# Estimates from a network trained on simulations

| compound | symmetry | case | theory | remark | result |
|---|---|---|---|---|---|
| HgCd2Te3 | Cmc21 | Pd on Cd's site, in the growth that favours it most | ML-r²SCAN+rVV10 with HSE06 band edges | further charges may be stable | formation energy with the Fermi level at midgap 1.14 eV |
| BaSnO3–CaZrO3 heterointerface on PbSn0.75Ti0.25O3(001) | - | - | an ML model of a dielectric-dependent hybrid + SOC | this method failed a lab check | band offset VBM(BaSnO3) − VBM(CaZrO3) -0.25 eV |
| CaSiAg2S4 | C2/m | - | ML-r2SCAN | - | CBM effective mass 0.31 m0 |
| Ca2Pd5Sb2 | P4/mmm | (100) surface | ML-RPBE | - | CO adsorption energy using the revised PBE functional of Hammer, Hansen and Nørskov -1.28 eV |
| intermetallic GdPdCo2 | Cmcm | (130) surface plane | ML-r2SCAN | - | vacuum work function 3.70 eV |
| PdAs2/6H-SiC(000-1) | - | - | ML-r2SCAN | - | specific interfacial energy 1.71 J m-2 |
| amorphous Zr65Y35 oxynitride with 40% N | - | - | ML-r²SCAN+rVV10 | a learned potential made the glass | material density 5.36 g cm⁻³ |
| amorphous B75Sb14Al11 oxide | - | - | ML-r²SCAN+rVV10 | a learned potential made the glass | formation energy -2.42 eV/atom |
| a-La0.56Zr0.44O0.755N0.643 | - | - | ML-r²SCAN+rVV10 | a learned potential made the glass | formation energy -2.69 eV/atom |
| intermetallic NiAl | P213 | Al_Ni + Ni_Al antisite pair, charge: 0 | ML-r2SCAN | - | formation energy of a pair of neighbouring anti-site defects 2.22 eV |
| Co3Ga | Pmm2 | - | ML-r2SCAN | - | bare plasma frequency ωpl 5.91 eV |
| Cu3SiSe3 | R-3 | Se_Si defect, growth conditions most conducive to defect formation | ML-r²SCAN with HSE06 band edges | further charges may be stable | formation energy with the Fermi level at midgap 1.71 eV |
| tantalum boride TaB2 | P6/mmm | B diffusion via vacancies, path: the easiest | ML-r²SCAN on a learned potential's paths | - | E_mig 1.44 eV |
| KSb3S5 | P21/c | - | ML-HSE06 | - | estimated energy gap 2.21 eV |
| a-(La2O3)0.81(Y2O3)0.19 | - | - | ML-r²SCAN+rVV10 | a learned potential made the glass | modulus of elasticity 80 GPa |
| magnesium zirconium oxide MgZrO3 | R3c | H_i defect | an ML model of the study of a defect (r²SCAN, against HSE06's band edges, with one trapped carrier's self-interaction removed) | further charges may be stable | formation energy of the defect with the Fermi level at mid-gap, under growth conditions that favour it 0.94 eV |
| Hf6ZnCoAg2Au8 | I4/mmm | - | ML-r2SCAN | - | rigidity modulus 41.8 GPa |
| intermetallic Mn10In3Sn3 | P-62m | - | ML-r2SCAN | - | rigidity modulus 35.1 GPa |
| a-La0.56P0.44O1.411N0.353 | - | - | ML-r²SCAN+rVV10 | a learned potential made the glass | modulus of elasticity 75 GPa |
| amorphous Ti0.6La0.4O1.54N0.17/Si3Ge interface | - | - | ML-r²SCAN with hybrid band edges | a learned potential made the glass; this method failed a lab check | conduction-edge offset (Ti0.6La0.4O1.54N0.17 relative to Si3Ge) 1.03 eV |
| SrRe2TeIrO13 | P312 | Te_Ir defect, growth conditions most conducive to defect formation | ML-r²SCAN with HSE06 band edges | further charges may be stable | formation energy with the Fermi level at midgap 0.68 eV |
| Cr3Ge/In2AsP(001) | - | - | ML-r2SCAN | - | specific interfacial energy 1.45 J m-2 |
| a-(Al2O3)0.609(TiO2)0.261(P2O5)0.13 | - | - | ML-r²SCAN+rVV10 | a learned potential made the glass | formation energy -3.11 eV/atom |
| cobalt niobium oxide CoNb2O3 | P4/mmm | - | ML-HSE06 | - | estimated energy gap 0.00 eV |
| intermetallic ZrMn2Pd7 | C2 | - | ML-r2SCAN | - | bulk modulus B0 160 GPa |
| a-Ge26Se32S42 (at.%) | - | - | an ML model of a learned potential | - | mass density ρm 3.00 g cm⁻³ |
| K3SbO4 | P2/c | - | ML-r2SCAN | - | ΔHf -1.71 eV/atom |
| BaLi4Sn3PoO8 | P3 | - | ML-HSE06 | - | estimated energy gap 2.23 eV |
| scandium tungsten oxide Sc6WO12 | R-3 | H_i defect, growth conditions most conducive to defect formation | ML-r²SCAN with HSE06 band edges | further charges may be stable | formation energy with the Fermi level at midgap 0.34 eV |
| BaNbO3(100)/AgIn5Se8(001) interface | - | - | ML-r²SCAN+rVV10 with HSE06 band edges | this method failed a lab check | Schottky barrier to the conduction band -0.08 eV |
| Sc2VO4(PO4) | I-4m2 | - | ML-r2SCAN | - | electronic part of the relative permittivity (εel) 4.10 |
| Be2Sn2SbAs3 | P2221 | (100) surface plane | ML-r2SCAN | - | E_surf 0.76 J m-2 |